Estimated by a model fitted to DFT

| compound | symmetry | system | theory | result |
|---|---|---|---|---|
| zircon, ZrSiO4 | - | complex of boron replacing a zirconium atom and a tungsten atom occupying a zirconium site | estimated HSE06 | binding energy for B_Zr(-1) + W_Zr(+1) → B_Zr–W_Zr(0) 0.64 eV |
| hexagonal BN | - | As on the N sublattice immediately neighbouring the Si_B substitutional defect | ML-HSE06 | binding energy (positive if they attract) (between neutral defects) 0.77 eV |
| monoclinic HfO2 | P21/c | O vacancy beside substitutional N on the O sublattice | estimated HSE06 | association energy for N_O(-1) + v_O(+2) → N_O–v_O(+1) 0.85 eV |
| In0.5Ga0.5As, with In and Ga in alternate (001) planes (the real alloy is mostly random) | - | complex of a single Se atom replacing As and P on the Ga sublattice at nearest-neighbour separation | surrogate HSE06 | energy released by the reaction P_Ga(0) + Se_As(+1) → P_Ga–Se_As(+1) 0.59 eV |